Rough figures, taken from calculations and perturbed at random

Compound	Symmetry	System	Method	Result
gallium monoarsenide (GaAs)	-	(Zn_Ga + Ga_As) complex	approximate HSE06 hybrid DFT	pair binding energy (Ga_As^{+} + Zn_Ga^{-} -> (Ga_As–Zn_Ga)^{0}, energy cost of separating the pair) 0.95 eV
HfSiO4	I41/amd	B on Si's site next to Ti on Hf's site	approximate HSE06 hybrid DFT	pair binding energy (B_Si^{-} + Ti_Hf^{2-} -> (B_Si–Ti_Hf)^{3-}, energy cost of separating the pair) -0.53 eV